According to ML-r2SCAN with HSE06's shift, amorphous Sn79Mo15Ga6 oxide (remark: a learned potential made the glass; this method failed a lab check) has a predicted Tauc band gap of 2.98 eV. According to ML-r2SCAN with HSE06's shift, glassy boron silicon zirconium oxide (Si/(B+Si+Zr) = 0.3, Zr/(B+Si+Zr) = 0.29) (remark: a learned potential made the glass; this method failed a lab check) has a predicted Tauc band gap of 5.77 eV. According to ML-r2SCAN with HSE06's shift, amorphous Te67Nb25Pb8 oxide (remark: a learned potential made the glass; this method failed a lab check) has a predicted Tauc band gap of 3.59 eV. According to ML-r2SCAN with HSE06's shift, glassy silicon niobium phosphorus oxide (Nb/(Si+Nb+P) = 0.19, P/(Si+Nb+P) = 0.1) (remark: a learned potential made the glass; this method failed a lab check) has a predicted Tauc band gap of 4.86 eV. At the ML-r2SCAN with HSE06's shift level, glassy Te-Ge-In-As (27 at.% Ge, 25 at.% In and 5 at.% As, balance Te) (remark: a learned potential made the glass; this method failed a lab check) shows a predicted Tauc band gap of 0.35 eV. According to ML-r2SCAN with HSE06's shift, glassy Ge-Si-Se-Sn (23 at.% Si, 22 at.% Se and 8 at.% Sn, balance Ge) (remark: a learned potential made the glass; this method failed a lab check) has a predicted Tauc band gap of 0.63 eV. According to ML-r2SCAN with HSE06's shift, amorphous Si37Au32Ta28La3 oxynitride with 45% N (remark: a learned potential made the glass; this method failed a lab check) has a predicted Tauc band gap of 3.19 eV. According to ML-r2SCAN with HSE06's shift, glassy Se-Al-As-S (7 at.% Al, 6 at.% As and 6 at.% S, balance Se) (remark: a learned potential made the glass; this method failed a lab check) has a predicted Tauc band gap of 1.46 eV. At the ML-r2SCAN with HSE06's shift level, glassy lanthanum zirconium aluminum oxide (Zr/(La+Zr+Al) = 0.3, Al/(La+Zr+Al) = 0.3) (remark: a learned potential made the glass; this method failed a lab check) shows a predicted Tauc band gap of 5.42 eV. At the ML-r2SCAN with HSE06's shift level, amorphous Sn52In41Co7 oxide (remark: a learned potential made the glass; this method failed a lab check) shows a predicted Tauc band gap of 2.18 eV. According to ML-r2SCAN with HSE06's shift, amorphous Nb54Ti37Hf9 oxide (remark: a learned potential made the glass; this method failed a lab check) has a predicted Tauc band gap of 4.12 eV. According to ML-r2SCAN with HSE06's shift, glassy SiAlBON (19.7 at.% Si, 14.6 at.% Al, 8.6 at.% B, 22.8 at.% O and 34.3 at.% N) (remark: a learned potential made the glass; this method failed a lab check) has a predicted Tauc band gap of 4.87 eV. At the ML-r2SCAN with HSE06's shift level, glassy aluminum barium oxide (Ba/(Al+Ba) = 0.39) (remark: a learned potential made the glass; this method failed a lab check) shows a predicted Tauc band gap of 5.14 eV. At the ML-r2SCAN with HSE06's shift level, amorphous Hf46Sn38W16 oxide (remark: a learned potential made the glass; this method failed a lab check) shows a predicted Tauc band gap of 3.94 eV. According to ML-r2SCAN with HSE06's shift, glassy YLaON (40.2 at.% Y, 7.7 at.% La, 12.5 at.% O and 39.6 at.% N) (remark: a learned potential made the glass; this method failed a lab check) has a predicted Tauc band gap of 2.62 eV. At the ML-r2SCAN with HSE06's shift level, glassy Mg-S-Ga-Ge (22 at.% S, 12 at.% Ga and 3 at.% Ge, balance Mg) (remark: a learned potential made the glass; this method failed a lab check) shows a predicted Tauc band gap of 2.02 eV.